{"compound": "B13H13CuN3O3", "space_group": "P2_1, monoclinic", "method": "ML-r2SCAN+rVV10 shifted to the HSE06 gap", "optical absorption edge at 10 μm⁻¹ (direct transitions only) [eV]": 4.63}
{"compound": "KNaBeH4", "space_group": "P2_1/m, monoclinic", "method": "ML-r2SCAN shifted to the HSE06 gap", "optical absorption edge at 10 μm⁻¹ (direct transitions only) [eV]": 6.33}
{"compound": "RbAgCeF6", "space_group": "P312, trigonal", "method": "ML-r2SCAN shifted to the HSE06 gap", "optical absorption edge at 10 μm⁻¹ (direct transitions only) [eV]": 3.46}
{"compound": "PbPr2CdO6", "space_group": "R3", "method": "ML-r2SCAN+U shifted to the HSE06 gap", "optical absorption edge at 10 μm⁻¹ (direct transitions only) [eV]": 3.73}
{"compound": "RbNdMo2O8", "space_group": "Pbcn", "method": "ML-r2SCAN shifted to the HSE06 gap", "optical absorption edge at 10 μm⁻¹ (direct transitions only) [eV]": 5.60}
{"compound": "FeH11C12NO", "space_group": "P-1, triclinic", "method": "ML-r2SCAN+rVV10 shifted to the HSE06 gap", "optical absorption edge at 10 μm⁻¹ (direct transitions only) [eV]": 4.78}
{"compound": "ZnTiO3", "space_group": "R-3c, rhombohedral", "method": "ML-r2SCAN shifted to the HSE06 gap", "optical absorption edge at 10 μm⁻¹ (direct transitions only) [eV]": 4.29}
{"compound": "SrCoF5", "space_group": "C2/c, monoclinic", "method": "ML-r2SCAN+U+rVV10 shifted to the HSE06 gap", "optical absorption edge at 10 μm⁻¹ (direct transitions only) [eV]": 5.19}
{"compound": "GaTiSbO6", "space_group": "P2_1/c, monoclinic", "method": "ML-r2SCAN shifted to the HSE06 gap", "optical absorption edge at 10 μm⁻¹ (direct transitions only) [eV]": 4.80}
{"compound": "Mn2GaV3(SbO4)6", "space_group": "P1, triclinic", "method": "ML-r2SCAN+U shifted to the HSE06 gap", "optical absorption edge at 10 μm⁻¹ (direct transitions only) [eV]": 3.21}
{"compound": "CsInSi9C6", "space_group": "I4_1/acd, tetragonal", "method": "ML-r2SCAN shifted to the HSE06 gap", "optical absorption edge at 10 μm⁻¹ (direct transitions only) [eV]": 2.85}
{"compound": "W10H12Br4CuN2", "space_group": "C2/c, monoclinic", "method": "ML-r2SCAN+rVV10 shifted to the HSE06 gap", "optical absorption edge at 10 μm⁻¹ (direct transitions only) [eV]": 2.48}